A machine-learned model estimated all of the following values to approximate the stated functional; they are not calculations or measurements. Some random noise has been added.

Next is one Li atom in place of a host Si atom adjacent to Li substituting for Si in Si, where surrogate HSE06 puts the pair binding energy (neutral charge states, negative if unbound) at 2.3 eV.
Evaluating the minimum segregation energy (interface minus semiconductor interior, at the most favourable site) for an extra Ti atom between lattice sites at the interface between ScIr and Si(110) (remark: an idealized interface) with surrogate r2SCAN gives -1.49 eV.
For the interfacial work of separation (both surfaces relaxed, impurity retained by the one that binds it more strongly) of VC(110) (rock salt structure) coated with RuAl(110), with a sheet density of 8.3e14 B atoms per cm² at the boundary (remark: this method has passed no lab check, and failed one on pairs that react), surrogate r2SCAN+rVV10 yields about 4.0 J/m².
For one Ni atom in an interstitial position with the Sb-on-O substitution as its nearest neighbour in θ-Al2O3 (remark: all defects neutral), we find the surrogate HSE06 defect-pair binding energy to be about 3.9 eV.
